solid solution of strontium in molybdenum at a temperature of 600 K; ML-r²SCAN; free energy of solute segregation to grain boundaries: -2.24 eV
TiC(100)/single-layer BiOBr junction; ML-r2SCAN+rVV10 with HSE06 band edges (remark: this method failed a lab check); Schottky barrier Φ_n: -0.20 eV
As41Te34Se25 glass; ML-r2SCAN+rVV10 (remark: a learned potential made the glass); E-modulus: 17.8 GPa
orthorhombic Pd5Ni5Cu6 (space group Cmmm); ML-r²SCAN; formation energy from the elements: 0.00 eV per atom
C40-structured TaSi2(0001) covered by CuPd(110); ML-r2SCAN+rVV10 (remark: this method failed a lab check); ideal work of separation (W_sep): 4.17 J/m2
rutile-structured RuO2(101) covered by Cr(110); ML-r2SCAN+rVV10 (remark: this method failed a lab check); ideal work of separation (W_sep): 4.24 J/m2
solid solution of aluminum in palladium at a temperature of 550 K; ML-r²SCAN; free energy of solute segregation to grain boundaries: -0.17 eV
hexagonal PtSn(10-11) grown on orthorhombic MgSiN2(010); ML-r2SCAN+rVV10 (remark: this method failed a lab check); separation work: 1.75 J/m2
orthorhombic YGe3N5 (space group P2_12_12_1); ML-r²SCAN; high-frequency dielectric constant: 5.50
orthorhombic SnRb3Br5 (space group Pnma); ML-r2SCAN+rVV10; conduction-band effective mass: 1.68 m_0
trigonal K2RbI3 (space group P-3m1); ML-r2SCAN+rVV10; conduction-band effective mass: 0.34 m_0
79.5SiO2·13.3Sc2O3·7.2La2O3 glass; an ML model of a learned potential; mass density: 3.04 g cm⁻³
Hf3Zr2Sn4Se10 (space group I4/mmm); ML-r2SCAN+rVV10; B_0: 62 GPa
monoclinic Nb3Te6Br4Cl2 (space group C2/m); ML-HSE; predicted band gap: 1.19 eV
Si30Sb8Te19Se43 glass; ML-r2SCAN+D3 (remark: a learned potential made the glass); predicted E_g excluding tail states: 1.85 eV
orthorhombic Tc3MoTa3 (space group Cmmm); ML-r²SCAN; predicted band gap: 0.00 eV